Surrogate-model predictions

Crystal  Case  Theory  Remark  Transition level above valence band (0/-1) [eV]
monoclinic HfO2  one Fe atom in an interstitial position immediately neighbouring Lu substituting for Hf  ML-HSE06  shallow levels aren't counted  3.88